A fitted model's guesses for materials that may not exist

Pt3Sn(111) on BeO(10−10) (wurtzite structure) by ML-r2SCAN+rVV10 with HSE06 band edges → electron barrier 5.75 eV
La3Pu2Mn2Cu3O10 in I4/mmm by ML-DFT-r2SCAN → electronic permittivity 7.42
NaLaP4O12 in C2/c by ML-DFT-r2SCAN → electronic permittivity 2.57
Ca3Ga2Ge4O14 (calcium gallogermanate) in C2 by ML-DFT-r2SCAN → electron effective mass 0.39 m_e
AlN (aluminium nitride) in P2_1/c, neutral N vacancy defect (Vac_N), N-rich growth conditions by ML-DFT-r2SCAN → formation energy 5.88 eV
amorphous S44Si8Se48 by ML-r2SCAN+rVV10 (remark: a learned potential made the glass) → density 3.06 g/cm³
LiCaMgInTe4 in I-4 by ML-DFT-HSE06 → estimated band gap 2.70 eV
amorphous Ba0.5Nb0.5O1.27N0.32 on 4H-SiC by ML-r2SCAN with hybrid band edges (remark: a learned potential made the glass; this method failed a lab check) → electron barrier 0.01 eV
Al0.0625Ga0.9375As0.5625Sb0.4375/In0.5Al0.5P interface, strained to InP (110) by ML-HSE06+SOC (remark: this method failed a lab check) → hole barrier from the first layer into the second 0.92 eV
lanthanum cobalt silicide La2Co3Si in R-3m by ML-DFT-r2SCAN → formation energy -0.14 eV/atom
titanium tin tungsten oxide Ti3Sn2W10O30 in Pmn2_1 by ML-r2SCAN+U → formation energy -2.24 eV/atom
amorphous La39Si39Al22 oxide by ML-r2SCAN+rVV10 (remark: a learned potential made the glass) → density 4.32 g/cm³
A15 wolfram, dilute limit of Ti doping by ML-DFT-r2SCAN → heat of solution from its element -0.39 eV
Sr3La2Si3O12 in Ia-3d, Sr_La–La_Sr double antisite, charge: 0 by ML-DFT-r2SCAN → energy to exchange two nearby atoms 0.91 eV
amorphous As34Se38S28 by ML-r2SCAN+rVV10 (remark: a learned potential made the glass) → Young's modulus 13.9 GPa
CaP2O6 (calcium metaphosphate) in Cc, C on the O site (C_O) by ML-r2SCAN with HSE06 band edges (remark: further charges may be stable) → transition level above valence band (+1/0) 3.43 eV
Si3N4(10−10) (β-silicon nitride structure)–Re(0001) interface by ML-r2SCAN+rVV10 with HSE06 band edges → electron barrier 3.51 eV
P21/m TiS3(001) on P42/mnm CoF2(100) by ML-r2SCAN+rVV10 with HSE06 band edges → valence offset (film less substrate) 2.18 eV
Li6SeO6 in C2 by ML-DFT-r2SCAN → static dielectric constant 8.5
ZrGa3Al2 in Cmmm, (131) surface by ML-DFT-r2SCAN → work function 4.22 eV
YSb9Zn3 in C2/m by ML-DFT-r2SCAN → formation energy -0.16 eV/atom
Ag(001) on LiCl(001) (rock salt structure) by ML-r2SCAN+rVV10 (remark: this method failed a lab check) → work of separation 0.37 J/m²
Zn-Ge-Si-In-O glass (cation ratio Zn:Ge:Si:In = 42:34:16:8) by ML-r2SCAN+rVV10 (remark: a learned potential made the glass) → Young's modulus 78 GPa
LaAl0.5Lu0.5O3/YInO3 interface, strained to LaGaO3 (001) by an ML model of a dielectric-dependent hybrid+SOC (remark: this method failed a lab check) → hole barrier from the first layer into the second 0.05 eV